CoSi2(110) [Fm-3m]/CaP(10-10) [P-62m] contact by ML-r²SCAN+rVV10 with HSE06 band edges (remark: this method failed a lab check) => barrier height Φ_Bn 0.38 eV
V(100) [Im-3m]/CuInO2(01-12) [R-3m] contact by ML-r²SCAN+rVV10 with HSE06 band edges (remark: this method failed a lab check) => barrier height Φ_Bn 0.20 eV
P63/mmc Nb2AlC(0001) on R-3m TlBiS2(0001) by ML-r²SCAN+rVV10 with HSE06 band edges (remark: this method failed a lab check) => barrier height Φ_Bn -0.31 eV
NbGe2(10-10) [P6222]/Te(10-10) [P3121] contact by ML-r²SCAN+rVV10 with HSE06 band edges (remark: this method failed a lab check) => barrier height Φ_Bn 0.33 eV
YZn(110) [Pm-3m]/V2Se9(110) [C2/c] contact by ML-r²SCAN+rVV10 with HSE06 band edges (remark: this method failed a lab check) => barrier height Φ_Bn 0.58 eV
Co2AlSi2(11-20) [P-3m1]/TlInTe2(211) [I4/mcm] contact by ML-r²SCAN+rVV10 with HSE06 band edges (remark: this method failed a lab check) => barrier height Φ_Bn 0.20 eV
Fm-3m LaSe(100) on R-3m B(01-12) by ML-r²SCAN+rVV10 with HSE06 band edges (remark: this method failed a lab check) => barrier height Φ_Bn 1.45 eV
TbAs(100) [Fm-3m]/CaCl2(010) [Pnnm] contact by ML-r²SCAN+rVV10 with HSE06 band edges (remark: this method failed a lab check; 4f levels left out) => barrier height Φ_Bn 2.80 eV